According to ML-DFT (r2SCAN), NiRhTaTe2 (Pnma, No. 62) has a ΔHf of -0.4 eV per atom. At the ML-DFT (r2SCAN) level, AgAuZn2 (Fm-3m) shows a ΔHf of -0.1 eV per atom. According to ML-DFT (r2SCAN), LaPtGa3 (I4mm, No. 107) has a ΔHf of -0.9 eV per atom. According to ML-DFT (r2SCAN), Sr28Zr3Zn11Cu4Bi7 (P4/mmm, No. 123) has a ΔHf of -0.4 eV per atom. At the ML-DFT (r2SCAN) level, Al2V3GaO12 (P21, No. 4) shows a ΔHf of -2.7 eV per atom. According to ML-DFT (r2SCAN), Zr4Sc6Nb2Zn3Pd (P3m1, No. 156) has a ΔHf of -0.2 eV per atom. At the ML-DFT (r2SCAN) level, Na5SiP3 (P21/c, No. 14) shows a ΔHf of -0.6 eV per atom. At the ML-DFT (PBEsol) level, HgSiTeSb (R3m, No. 160) shows a ΔHf of 0.1 eV per atom. At the ML-r2SCAN+rVV10 level, Ba3Ni3SbP3F4 (P4/nmm, No. 129) shows a ΔHf of -2.2 eV per atom. According to ML-DFT (r2SCAN), Y2Ru2Si (C2/c, No. 15) has a ΔHf of -0.7 eV per atom. According to ML-DFT (r2SCAN), ordered Hf0.5Ti0.5Au (P4/mmm, No. 123) has a ΔHf of -0.5 eV per atom. At the ML-r2SCAN+rVV10 level, LaNpIn4Cu2Se10 (P3m1) shows a ΔHf of -0.9 eV per atom.